amorphous Al2O3-MgO (42.9 mol% Al2O3, balance MgO) / ML-r2SCAN+rVV10 (remark: a learned potential made the glass) / formation energy: -3.13 eV/atom
film of Sr3Bi on a-HfSiO4 / ML-r2SCAN (remark: a learned potential made the glass) / unrelaxed work of separation: 2.43 J/m²
NiAs/diamond (110) contact / ML-r2SCAN with HSE06 band edges (remark: this method failed a lab check) / electron barrier: 4.08 eV
Au3 C2 F10 Lu3 Pd1 (space group C2/m) / ML-PBEsol / shear modulus: 21.6 GPa
Cu2 Na2 Se4 Ti1 (space group P4_2/mcm) / ML-r2SCAN / shear modulus: 15.9 GPa
C10H15ClN4O2S (space group P-1) / ML-r2SCAN+rVV10 / energy of formation: -0.23 eV/atom
Hf2 In7 (space group Pm-3n) / ML-r2SCAN / plasma frequency: 4.62 eV
Ge4 N3 Sc1 (space group P6_3/mmc), (10-13)-oriented surface / ML-PBEsol / surface energy: 0.92 J/m2
amorphous In66Ga26Fe8 oxide / ML-r2SCAN+rVV10 (remark: a learned potential made the glass) / formation energy: -1.86 eV/atom
amorphous SiO2-ZnO-SnO2 (31 mol% ZnO and 30 mol% SnO2, balance SiO2) / ML-r2SCAN+rVV10 (remark: a learned potential made the glass) / Young's modulus: 88 GPa
Ag2 Au1 Sc2 (space group C2/c) / ML-r2SCAN / plasma frequency: 3.17 eV
film of a-Sc0.5Si0.5O0.7N0.7 on GaN / ML-r2SCAN with hybrid band edges (remark: a learned potential made the glass; this method failed a lab check) / electron barrier: 1.84 eV
Ca7 Hf6 In3 Ni3 Sn1 (space group P1), (001)-oriented surface / ML-r2SCAN / adsorption energy of CO by r2SCAN: -1.66 eV
GaAs (space group P42/mnm), interstitial As, in the growth that favours it most / ML-r2SCAN with HSE06 band edges (remark: further charges may be stable) / formation energy with Fermi level in mid gap: 2.82 eV
Cd1 Lu2 O4 (space group C2/m) / ML-r2SCAN / electronic permittivity: 4.19
Cs2UO4 (space group I4/mmm), Cs migration by the interstitial mechanism, charge: 1, path: the easiest / ML-r2SCAN on a learned potential's paths / migration barrier: 0.17 eV